Rough figures, taken from calculations and perturbed at random.

Note that the approximate r²SCAN (VASP, relaxed, k points: 4) shift of the electron barrier for As for Ge in plane 3 (site 3, with 1 Ge and 3 Si as neighbours) at a contact of amorphous Ti0.50(Si,Ge)0.50 on Si0.5Ge0.5, sample 11 is -1.14 eV.
Approximate HSE06 metastable transition level below conduction band (-2/-3) for a substitutional tantalum impurity at the hafnium site neighboring a substitutional magnesium impurity at the hafnium site in polar orthorhombic HfO$_2$ (Pca2$_1$): 0.52 eV.
As for Sb substituting for Ge or Si at the Ge/Si(111) heterointerface (1.95×10¹⁴ per cm²), the segregation energy (from the interior of Ge) with approximate HSE06 comes out at -0.20 eV.
With the approximate r²SCAN functional, the segregation energy (from the interior of Si0.25Ge0.75) for substitutional Al on Ge or Si sites at the Ge/Si$_{0.25}$Ge$_{0.75}$(001) interface (1.59×10¹⁴ per cm²) (remark: the alloy is an ordered stand-in) works out to -0.19 eV.
The short answer is that the approximate r²SCAN with HSE06 band edges hole barrier for VPt/SiGe(110) (remark: this method failed its lab check) is 0.02 eV.
For La on Zr's site next to N on O's site in HfZrO4 (Pc, an ordered alloy), approximate HSE06 gives the binding energy (positive if they attract) (between neutral defects) as about 1.73 eV.
System: Te_Ge or Te_Si at the Si$_{0.5}$Ge$_{0.5}$/Si(001) interface (1.69×10¹⁴ per cm²) (remark: the alloy is an ordered stand-in); functional: approximate r²SCAN; energy relative to the main interface site (in place of Si, in the sixth atomic layer of Si): about -0.01 eV.
What does approximate r²SCAN give for the segregation energy at the deepest site of H in Ru at 850 K? 0.0 eV.
The approximate HSE06 functional places the binding energy (positive if they attract) (between neutral defects) for a substitutional gallium impurity at the silicon site neighboring a carbon-on-silicon antisite defect in 4H-SiC (P6$_3$mc) at about 0.14 eV.
The approximate HSE06 prediction for the binding energy (positive if they attract) (between neutral defects) of a substitutional zirconium impurity at the aluminum site neighboring a substitutional yttrium impurity at the aluminum site in corundum (Al$_2$O$_3$) is 0.48 eV.
